At the ML-r²SCAN level, YMn2GaZr2N6 (Cm, no. 8) shows an E_f of -1.21 eV atom⁻¹.
At the ML-r²SCAN level, Sr4CuO5 (Cmcm, no. 63) shows an E_f of -2.54 eV atom⁻¹.
At the ML-vdW-DF-cx level, La4Si2I3 (P-3m1, no. 164) shows an E_f of -1.16 eV atom⁻¹.
According to ML-r²SCAN, SnAsHSe (R-3m, no. 166) has an E_f of -0.15 eV atom⁻¹.
At the ML-r²SCAN level, NaTlF4 (P6_3mc, no. 186) shows an E_f of -2.34 eV atom⁻¹.
According to ML-r²SCAN, YSc7As4Se3 (I4mm) has an E_f of -1.70 eV atom⁻¹.
According to ML-r²SCAN, Sr7Ca3Zn9Ag3Sn12 (Pm) has an E_f of -0.52 eV atom⁻¹.
According to ML-r²SCAN, YAu (Fm-3m, no. 225) has an E_f of -0.91 eV atom⁻¹.
At the ML-r²SCAN level, Sc3Hf (Pmm2, no. 25) shows an E_f of 0.06 eV atom⁻¹.
At the ML-r²SCAN level, Na5Mg6Zn4Ga5S20 (Cm, no. 8) shows an E_f of -1.24 eV atom⁻¹.
At the ML-HSE06 level, TeO3 (Pc) shows an E_f of -0.72 eV atom⁻¹.
According to ML-r²SCAN+rVV10, InPtSb4 (R3m, no. 160) has an E_f of -0.18 eV atom⁻¹.